A fitted model's guesses for possibly hypothetical materials

- C8H6CaS5 in No. 14: ML-r²SCAN + SOC CB spin splitting 0.0 meV
- CaGaSb2 in P21/m: ML-r²SCAN unscreened plasma energy of the conduction electrons 3.90 eV
- intermetallic FeRh5Mg6 in No. 71: ML-r²SCAN ρ·λ 17.1 ×10⁻¹⁶ Ω m²
- AlLiSiO4 in No. 33: ML-r²SCAN IIR of the strongest band 607 km/mol